Estimated by a model fitted to DFT

The tantalum-vacancy pair (Ta_Sn–Vac_Sn) in alpha-tin monoxide [P4/nmm, no. 129] was studied in estimated HSE, where its pairing energy for E_F = E_v + E_g/2 (energy released on pairing) equals 0.69 eV.
The chlorine-tin pair (Cl_As–Sn_Ga) in ZB gallium arsenide was studied in ML-estimated HSE, where its pairing energy for E_F = E_v + E_g/2 (energy released on pairing) equals -0.06 eV.
The molybdenum-sulfur pair (Mo_C–S_C) in diamond (carbon) was studied in ML-estimated HSE, where its pairing energy for Mo_C⁰ + S_C⁺ ⇌ (Mo_C–S_C)⁺ (energy released on pairing) equals 1.77 eV.
Within estimated HSE, the scandium-vacancy pair (Sc_O–Vac_O) in cubic scandium oxide is found to have a pairing energy for Sc_O⁺ + Vac_O²⁺ ⇌ (Sc_O–Vac_O)³⁺ (energy released on pairing) of 0.89 eV.
The antimony-potassium pair (Sb_C–K_i) in 4H-silicon carbide was studied in estimated HSE, where its pairing energy for Sb_C⁺ + K_i⁺ + 2 e⁻ ⇌ (Sb_C–K_i)⁰ (energy released on pairing) equals 0.01 eV.
Within ML-predicted HSE, a hafnium divacancy (Vac_Hf–Vac_Hf) in HZO [Pc, no. 7] (modeled as an ordered alloy) is found to have a pairing energy for Vac_Hf²⁻ + Vac_Hf⁻ ⇌ (Vac_Hf–Vac_Hf)³⁻ (energy released on pairing) of 1.27 eV.
Within surrogate HSE, Ba on In's site next to a vacancy of In in zinc-blende InP [F-43m] is found to have a pairing energy for Ba_In⁻ + Vac_In²⁻ ⇌ (Ba_In–Vac_In)³⁻ (energy released on pairing) of 0.21 eV.
The carbon-rhenium pair (C_O–Re_Sr) in tetragonal strontium titanate was studied in ML-estimated HSE, where its pairing energy for C_O⁻ + Re_Sr²⁺ ⇌ (C_O–Re_Sr)⁺ (energy released on pairing) equals 1.44 eV.
The hafnium-oxygen pair (Hf_In–O_i) in CuAu-I ordered InGaAs2 (modeled as an ordered alloy) was studied in ML-estimated HSE, where its pairing energy for Hf_In⁺ + O_i⁰ ⇌ (Hf_In–O_i)⁺ (energy released on pairing) equals 0.41 eV.
The lithium-yttrium pair (Li_Hf–Y_Hf) in hafnium oxide [Pca21, no. 29] was studied in estimated HSE, where its pairing energy for Li_Hf⁺ + Y_Hf⁰ ⇌ (Li_Hf–Y_Hf)⁺ (energy released on pairing) equals 1.06 eV.
The carbon-antimony pair (C_Ge–Sb_Ge) in diamond-cubic germanium was studied in ML-HSE, where its pairing energy for C_Ge⁰ + Sb_Ge⁺ + 2 e⁻ ⇌ (C_Ge–Sb_Ge)⁻ (energy released on pairing) equals 0.13 eV.
The aluminum-tin pair (Al_Si–Sn_Ge) in zinc blende SiGe (modeled as an ordered alloy) was studied in estimated HSE, where its pairing energy for Al_Si⁻ + Sn_Ge⁰ ⇌ (Al_Si–Sn_Ge)⁻ (energy released on pairing) equals -0.05 eV.
Within ML-predicted HSE, the arsenic-lithium pair (As_Zn–Li_Zn) in IGZO [P2/m, no. 10] (modeled as an ordered alloy) is found to have a pairing energy for As_Zn³⁺ + Li_Zn⁻ ⇌ (As_Zn–Li_Zn)²⁺ (energy released on pairing) of 1.26 eV.
The carbon-lanthanum pair (C_B–La_B) in zinc blende boron nitride was studied in ML-HSE, where its pairing energy for C_B⁺ + La_B⁰ ⇌ (C_B–La_B)⁺ (energy released on pairing) equals 0.58 eV.
Within ML-HSE, the molybdenum-vacancy pair (Mo_Ga–Vac_Ga) in beta-gallium oxide is found to have a pairing energy for Mo_Ga²⁺ + Vac_Ga⁰ ⇌ (Mo_Ga–Vac_Ga)²⁺ (energy released on pairing) of 1.69 eV.
The chlorine-hydrogen pair (Cl_O–H_i) in α-beryllium oxide was studied in ML-HSE, where its pairing energy for neutral pair from neutral constituents (energy released on pairing) equals 5.54 eV.